Machine-learning estimates, not calculations

Within ML-r2SCAN, Mo_i [+2] in SiC (4H) is found to have a kinetic barrier to long-range diffusion of 3.03 eV.
Within ML-r2SCAN, the +2 state of interstitial Si in Y2O3 (Ia-3) (bixbyite) is found to have a migration enthalpy of 1.71 eV.
A nearest-neighbor pair of a Li atom at an interstitial site and a V_Zn vacancy in sphalerite (ZnS) was studied in ML-predicted HSE06, where its binding energy (attraction positive) for v_Zn(-2) + Li_i(+1) → v_Zn–Li_i(-1) equals 1.93 eV.
Within ML-predicted HSE06, a complex of Zr substituting for O and the Hf vacancy in Hf0.5Zr0.5O2 in hafnia's polar orthorhombic form, with Hf and Zr in alternate (001) planes (remark: shallow levels aren't counted) is found to have a ε(-4/-5) referenced to the valence band edge of 5.4 eV.
Sr on Hf's site next to interstitial Cr in o-HfO2 (Pca21) was studied in ML-HSE06, where its binding energy (positive if they attract) (Sr_Hf(-2) + Cr_i(+2) → Sr_Hf–Cr_i(0)) equals 1.2 eV.
The Cr interstitial next to an empty Zn lattice site in wurtzite ZnO was studied in estimated HSE06, where its binding energy evaluated at the valence band's top equals 3.09 eV.
Within surrogate HSE06, a complex of La substituting for B and substitutional Ti on the B sublattice in c-BN is found to have a binding energy (positive if they attract) (between neutral defects) of 0.57 eV.
Within ML-estimated HSE06, a nearest-neighbor pair of iron substituting for gallium and silver in place of one zinc atom in crystalline InGaZnO4, with Ga and Zn ordered in rows (remark: shallow levels aren't counted) is found to have a ε(+1/0) measured down from the conduction band edge of 2.61 eV.